Properties predicted by machine learning (not calculations):

With ML-r²SCAN+rVV10, we obtain for AgBSe2 [P-1] (at 300 K) an isotopically pure lattice thermal conductivity of 0.7 W/(m K).
Calculations on CaSn2O5 [No. 5] with ML-r2SCAN meta-GGA yield a mean lattice thermal conductivity with one isotope of each element at 300 K by the Boltzmann equation in r2SCAN of 4 W/(m K).
With ML-r2SCAN meta-GGA, we obtain for Ca2LaRuO6 [No. 14] (temperature: 300) a mean lattice thermal conductivity with one isotope of each element at 300 K by the Boltzmann equation in r2SCAN of 2.1 W/(m K).
Calculations on InGaSbTe2 [P21] (at 300 K) with ML-r²SCAN+rVV10 yield an isotopically pure lattice thermal conductivity of 2.9 W/(m K).
Calculations on AlLiO3 [No. 162] with ML-r2SCAN meta-GGA yield a mean lattice thermal conductivity with one isotope of each element at 300 K by the Boltzmann equation in r2SCAN of 17 W/(m K).
Calculations on RbCu3S2 [No. 164] (temperature: 300) with ML-r2SCAN meta-GGA yield a mean lattice thermal conductivity with one isotope of each element at 300 K by the Boltzmann equation in r2SCAN of 1.3 W/(m K).
Calculations on SnSiSe [P21/c] with ML-r2SCAN meta-GGA yield a mean lattice thermal conductivity with one isotope of each element at 300 K by the Boltzmann equation in r2SCAN of 4 W/(m K).
With ML-r²SCAN+rVV10, we obtain for K2Li2TiSe4 [No. 4] (for T = 300 K) an isotopically pure lattice thermal conductivity of 0.6 W/(m K).
With ML-r2SCAN meta-GGA, we obtain for KCu2Ag4AuF12 [No. 225] (for T = 300 K) an isotopically pure lattice thermal conductivity of 0.7 W/(m K).
With ML-r2SCAN meta-GGA, we obtain for Co2Bi6SeSO18 [No. 119] (for T = 300 K) an isotopically pure lattice thermal conductivity of 1.1 W/(m K).
With ML-r2SCAN meta-GGA, we obtain for V2CuBi3Br12 [No. 1] (for T = 300 K) an isotopically pure lattice thermal conductivity of 0.4 W/(m K).
Calculations on Ca2As2O7·2H2O [P-1] (at 300 K) with ML-r2SCAN meta-GGA yield an isotopically pure lattice thermal conductivity of 2.4 W/(m K).
With ML-r2SCAN meta-GGA, we obtain for Ba5TaN5 [Pbcm] a mean lattice thermal conductivity with one isotope of each element at 300 K by the Boltzmann equation in r2SCAN of 1.3 W/(m K).
Calculations on RbBiBe2F8 [R32] (at 300 K) with ML-r2SCAN meta-GGA yield an isotopically pure lattice thermal conductivity of 0.8 W/(m K).
Calculations on Tl3Fe4O4(PO4)3 [No. 1] (for T = 300 K) with ML-r²SCAN+U yield an isotopically pure lattice thermal conductivity of 0.8 W/(m K).
With ML-r2SCAN meta-GGA, we obtain for Li5MnN4 [No. 59] (for T = 300 K) an isotopically pure lattice thermal conductivity of 7 W/(m K).
Calculations on CSi2N3 [Imm2] (temperature: 300) with ML-r2SCAN meta-GGA yield a mean lattice thermal conductivity with one isotope of each element at 300 K by the Boltzmann equation in r2SCAN of 102 W/(m K).
With ML-r²SCAN+rVV10, we obtain for Ra4GeAs4 [No. 218] a mean lattice thermal conductivity with one isotope of each element at 300 K by the Boltzmann equation in r2SCAN of 1.2 W/(m K).
Calculations on AgBTe2 [No. 33] (for T = 300 K) with ML-r2SCAN meta-GGA yield an isotopically pure lattice thermal conductivity of 1.4 W/(m K).
Calculations on RbEuGeO4 [No. 19] (temperature: 300) with ML-r2SCAN meta-GGA yield a mean lattice thermal conductivity with one isotope of each element at 300 K by the Boltzmann equation in r2SCAN of 1.9 W/(m K).
Calculations on Mn2ZnCuS4 [No. 9] (for T = 300 K) with ML-r2SCAN meta-GGA yield an isotopically pure lattice thermal conductivity of 9 W/(m K).
With ML-r²SCAN+U, we obtain for Cs4TiO4 (cesium orthotitanate) [No. 114] (for T = 300 K) an isotopically pure lattice thermal conductivity of 0.5 W/(m K).
With ML-r²SCAN+U, we obtain for CsTaF6 [P-1] (at 300 K) an isotopically pure lattice thermal conductivity of 0.6 W/(m K).
Calculations on C7H8O4 [P21/c] (at 300 K) with ML-r2SCAN meta-GGA yield an isotopically pure lattice thermal conductivity of 1.4 W/(m K).